crystal  space group  functional  imaginary permittivity ε″ at 633 nm
In4Si4Ge4BiAs  P2/m  ML-r²SCAN  18.3
Sc4Pd2Ga  R-3m  ML-r²SCAN  10.8
Sc8GeH3Se4  R-3m  ML-r²SCAN  10.0
CaAg3Zn2  Cmcm  ML-r²SCAN  14.4
Sc6SnO2Ge2  C2/m  ML-r²SCAN  15.8
La2Rh3Sn5  Ibam  ML-r²SCAN  15.2
Ho6WBa  Amm2  ML-r²SCAN  18.0
Hg3RuSc2  P4/mmm  ML-r²SCAN  22.4